Machine-learning estimates for real and hypothetical materials.

We ran ML-r2SCAN on Li₂BiBa₂S₅ (space group #12) and found that its stiffness matrix element C13 is 27 GPa.
We ran ML-r2SCAN on NbO₅P (space group #62) and found that its stiffness matrix element C13 is 104 GPa.
When C₃H₄CuN₂At₃ (space group #2) is calculated with ML-r²SCAN+rVV10, the stiffness matrix element C13 is 11 GPa.
We ran ML-r²SCAN and HSE06 on Y3FeGaS7 (space group P63) and found that its stiffness matrix element C13 is 47 GPa.
When ZrSc₂Se₅ (space group #144) is calculated with ML-r2SCAN, the stiffness matrix element C13 is 29 GPa.
When SnLa₃H₂IBr₆N₆ (space group #8) is calculated with ML-r²SCAN+rVV10, the stiffness matrix element C13 is 15 GPa.
We ran ML-r²SCAN+rVV10 on BiCa₂Sb₂ (space group #71) and found that its stiffness matrix element C13 is 27 GPa.
We ran ML-r2SCAN on Pd₁₆Ti₇RbS₇F₆ (space group #74) and found that its stiffness matrix element C13 is 50 GPa.
We ran ML-r2SCAN on Mn₂YSi (space group #63) and found that its stiffness matrix element C13 is 49 GPa.
We ran ML-r2SCAN on Mg2RuAl5 (space group Pna21) and found that its stiffness matrix element C13 is 52 GPa.
When Zn₃BSe₇P (space group #35) is calculated with ML-r2SCAN, the stiffness matrix element C13 is 22 GPa.
We ran ML-r2SCAN on RhBaTe (space group #194) and found that its stiffness matrix element C13 is 34 GPa.
When ZnInAu₆ (space group #139) is calculated with ML-r2SCAN, the stiffness matrix element C13 is 125 GPa.
We ran ML-r2SCAN on Ga₂Au₆Cu (space group #69) and found that its stiffness matrix element C13 is 124 GPa.
We ran ML-r2SCAN on ZnV₄MgC₂ (space group #164) and found that its stiffness matrix element C13 is 69 GPa.
We ran ML-r2SCAN on In₃Ir₂RhLa₃ (space group #189) and found that its stiffness matrix element C13 is 85 GPa.